Estimates, from a fitted model

Each compound, then its ML-estimated atomic volume [Å³ per atom]
H6C2SeCl4O [P2_1/c] 15.23
Ag2ZrGaP3O12 13.08
H21Co25 6.85
Ge0.3Si0.7H6C5NCl3 14.24
Sr0.1Ti3.9P3 15.05
Er0.99Tb0.01Bi 30.0
RbAuBr4O12 16.34
Gd2Pt12P7 [P-6] 15.95
K3Na3Ru2F12 14.77
SrTeC3H10N2 11.42
BiTeBr3Cl6 31.7
Sr3Li2V2S7I4 27.4
Cs2Co3P4O12H4 14.28
Na3CoAsCO7 12.15
Cs2AgFeCl6 27.4
Y0.6Gd4.4C4 19.10
GeSbPt 19.84
cesium hexabromoselenate 34.1
H7O11 9.72
ReC5ClNBr5O4 22.2
BH8SBrCl5 16.69
Cs2RbAg2BiF8 20.0
Pr2Hg4O7 [P-1] 16.35
Fe8SnBi2O17 12.17